# Values estimated by a neural network for materials that may not exist (not simulated directly)

We ran an ML model of the study of adsorption in HSE06 (starting from r²SCAN's structures) on the (11-21) surface of K3AsP2 [P-62m] and found that its adsorption energy of O by HSE06 is -0.12 eV. We ran an ML model of the study of adsorption in HSE06+D4 (starting from r²SCAN's structures) on a (111)-oriented surface of tantalum zinc germanide (TaZn2Ge) [P4/mmm, tetragonal] and found that its adsorption energy of H by HSE06+D4 is -0.59 eV. When a (100)-oriented surface of lanthanum antimonide [Fm-3m, cubic] is calculated with an ML model of the study of adsorption in HSE06+D4 (starting from r²SCAN's structures), the adsorption energy of O by HSE06+D4 is -0.13 eV. We ran ML-RPBE on a (111)-oriented surface of Ag5Al3 intermetallic [Amm2, orthorhombic] and found that its adsorption energy of H by RPBE is 0.14 eV. We ran ML-DFT (r2SCAN) on a (02-21)-oriented surface of Lu2AuAl3 intermetallic [R-3m, rhombohedral] and found that its adsorption energy of Cl by r2SCAN is -2.60 eV. When the (170) surface of Mn4GaSb [Cmcm] is calculated with ML-RPBE, the adsorption energy of CO by RPBE is -1.25 eV. We ran an ML model of the study of adsorption in HSE06 (starting from r²SCAN+rVV10's structures) on a (10-17)-oriented surface of Ba2Au intermetallic [R-3m, rhombohedral] and found that its adsorption energy of S by HSE06 is -2.62 eV. We ran ML-DFT (r2SCAN) on a (0001)-oriented surface of scandium thallium boride (Sc2TlB3) [P-3m1, trigonal] and found that its adsorption energy of H by r2SCAN is -0.03 eV.